Predictions of a model fitted to DFT (not calculations).

## YB₂/AlGaN₂(0001̄) stack
ML-r2SCAN meta-GGA results
interface energy: 0.2 J/m2

## TaS₂/N-terminated diamond(110) stack
ML-r2SCAN meta-GGA results
interface energy: 4.4 J/m2

## Mo2S3 on ZnO(10-10)
ML-r2SCAN meta-GGA results
interface energy: 1.0 J/m2

## Ti₃Pt₅/ZnSe(001) stack
ML-r2SCAN meta-GGA results
interface energy: 1.0 J/m2

## ScSi/ZnO(101̄0) stack
ML-r2SCAN meta-GGA results
interface energy: -3.1 J/m2

## RhSb/GaAs(110) stack
ML-r2SCAN meta-GGA results
interface energy: 0.8 J/m2

## WN/CdSe(0001̄) stack
ML-r2SCAN meta-GGA results
interface energy: -0.8 J/m2

## La₂Sb/Si(111) stack, with interfacial O
ML-r2SCAN meta-GGA results
interface energy: -1.8 J/m2

## W₅Si₃/CdSe(101̄0) stack
ML-r2SCAN meta-GGA results
interface energy: 1.6 J/m2

## Nb₃Ir/Si(001) stack
ML-r2SCAN meta-GGA results
interface energy: 0.5 J/m2

## ErGa₂/Si(111) stack
ML-r2SCAN meta-GGA results
interface energy: 0.6 J/m2

## Ru2Si on BP(110)
ML-r2SCAN meta-GGA results
interface energy: 1.4 J/m2